formula; symmetry; case; method; remark; result
YSCl; Pmmn; -; ML-r2SCAN+rVV10; -; estimated E_g 3.22 eV
nickel platinum silicide (NiPt2Si4); R-3m; (10-17)-oriented surface; ML-DFT (r2SCAN); -; WF 4.85 eV
amorphous Al0.67Sc0.2La0.13O1.5; -; -; ML-DFT (r2SCAN); a learned potential made the glass; form. energy -3.32 eV per atom
titanium sulfide (TiS2); R-3m; F substituting for S; ML-hybrid DFT (HSE06); further charges may be stable; (+/0) level relative to the valence band maximum 0.62 eV
junction between NaxAg1−xNbO3 (x = 0.5) and NaSbO3 (substrate: NdScO3(001)); -; -; an ML model of a dielectric-dependent hybrid + SOC; this method failed a lab check; valence band lineup (first layer measured from the second layer) 1.14 eV
Ni3P2Se8; P-3m1; (01-14) surface, from the bulk band edges; ML-hybrid DFT (HSE06); -; valence band maximum below the vacuum level 6.08 eV
CdP2; P43212; interstitial H; an ML model of the study of a defect (r2SCAN, against HSE06's band edges); further charges may be stable; defect formation enthalpy at mid-gap E_F under the growth conditions most favourable to the defect 1.55 eV
AuAl2 (111)/ML MoSe2 junction; -; -; ML-r2SCAN+rVV10 with HSE06 band edges; this method failed a lab check; n-type Schottky barrier 0.64 eV
IrO2 (110)/ML SnSe2 junction; -; -; ML-r2SCAN+rVV10 with HSE06 band edges; this method failed a lab check; n-type Schottky barrier 0.49 eV
YbGa2Se4; Cccm; -; ML-r2SCAN+rVV10; -; enthalpy of formation -1.14 eV per atom
BaBr2 (100) (Pnma)/Al2O3 (100) (Ia-3); -; -; ML-r2SCAN+rVV10 with HSE06 band edges; -; valence band lineup (film measured from the substrate) 1.02 eV
calcium zinc arsenide (Ca2ZnAs2); Cmc2_1; -; ML-r2SCAN+rVV10; -; m_e* 0.32 m0
a-SiO2/a-HfO2 interface with Lu–Ga oxide interlayer (cation ratio 50:50); -; -; ML-DFT (r2SCAN); "a learned potential made the glass; this method failed a lab check; the HfO2 is largely crystalline"; ΔV_th -0.083 V
amorphous Co0.55Al0.21Ga0.17Zr0.07; -; -; ML-DFT (r2SCAN); a learned potential made the glass; energy of formation from the elements -0.15 eV per atom
iridium vanadium oxide (IrV2O7); C2/c; -; ML-r2SCAN+rVV10; -; enthalpy of formation -1.99 eV per atom
Ba13Na5TaTi3P16; C2; -; ML-r2SCAN+rVV10, quasi-harmonic to first order; -; α_V/3 at 300 K (r2SCAN) 13.2 ppm/°C
MgZn4Ni3Sn2Ru2; P4/mbm; -; ML-DFT (r2SCAN); -; enthalpy of formation -0.17 eV per atom
amorphous Ge0.38Se0.5S0.12; -; -; an ML model of a learned potential; -; volumetric mass density 4.04 g/cc
BeZnGe2As4; I-4; -; ML-DFT (r2SCAN); -; shear modulus G 50 GPa
Bi; P6_3/mmc; dilute Ge solute; ML-DFT (r2SCAN); -; solution enthalpy referenced to the pure solute element 0.73 eV
ScPt3 (110) (Pm-3m) covered by RuO2 (110) (P4_2/mnm), lattice match 2; -; -; ML-r2SCAN+rVV10; this method failed a lab check; work of separation 2.71 J/m2
calcium lanthanum tin telluride (CaLa8Sn7Te24); R3m; (0001)-oriented surface; ML-RPBE; -; ΔE_COOH* (RPBE) 0.14 eV
Cs3VSe4; I-43m; (110) surface, from the bulk band edges; ML-r2SCAN+rVV10; -; valence band maximum below the vacuum level 4.21 eV
junction between KxNa1−xNbO3 (x = 0.5) and NaTaO3 (substrate: SrSnO3(001)); -; -; an ML model of a dielectric-dependent hybrid + SOC; this method failed a lab check; valence band lineup (first layer measured from the second layer) 0.26 eV